Estimated by a model fitted to DFT

HfO2 in Pca21, Lu on Hf's site next to a vacancy of O; estimated HSE (remark: shallow levels aren't counted); (0/-) level relative to the valence band maximum: 4.37 eV
monoclinic ZrO2 in P21/c, Mn on Zr's site next to Sn on Zr's site; ML-predicted HSE; Eb (energy cost of separating the pair) for Mn_Zr²⁻ + Sn_Zr⁰ → (Mn_Zr-Sn_Zr)²⁻: 0.08 eV
zinc-blende silicon carbide, Liᵢ–Hᵢ complex; ML-HSE (remark: shallow levels aren't counted); (2+/0) level relative to the valence band maximum: 1.19 eV
alpha-Al2O3 in R-3c, Ca on Al's site next to interstitial Ni; ML-estimated HSE; Eb (energy cost of separating the pair) for Fermi level at the valence band maximum: 0.15 eV
diamond-cubic carbon, diffusion of C-site Y via C vacancies, doubly negative; ML-predicted r²SCAN; migration barrier: 8.68 eV
diamond cubic Si in Fd-3m, Pd on Si's site next to Pd on Si's site; estimated HSE; Eb (energy cost of separating the pair) for Pd_Si⁰ + Pd_Si⁰ → (Pd_Si-Pd_Si)⁰: 1.27 eV
β-silicon nitride, Kᵢ–Zr_Si complex; estimated HSE (remark: shallow levels aren't counted); (0/-) level relative to the valence band maximum: 4.19 eV
β-Ga2O3 in C2/m, W on Ga's site next to Zn on Ga's site; ML-predicted HSE; Eb (energy cost of separating the pair) for W_Ga⁺ + Zn_Ga⁻ → (W_Ga-Zn_Ga)⁰: 0.49 eV
gallium arsenide, Fᵢ–La_Ga complex; surrogate HSE; Eb (energy cost of separating the pair) for neutral defects: 0.46 eV
magnesium oxide, diffusion of Mg-site La via Mg vacancies, singly negative; ML-HSE; migration barrier: 3.05 eV
bixbyite indium(III) oxide, Re_In–As_In complex; ML-estimated HSE (remark: shallow levels aren't counted); (3+/2+) level's depth below the conduction band minimum: 0.72 eV
zinc-blende boron arsenide, diffusion of B-site La via B vacancies, singly positive; ML-r²SCAN; migration barrier: 4.33 eV
gallium antimonide, diffusion of Ga-site Sc via Ga vacancies, triply positive; estimated r²SCAN; migration barrier: 1.67 eV
aluminum nitride, Sc_Al–Nb_Al complex; surrogate HSE (remark: shallow levels aren't counted); (+/0) level's depth below the conduction band minimum: 1.84 eV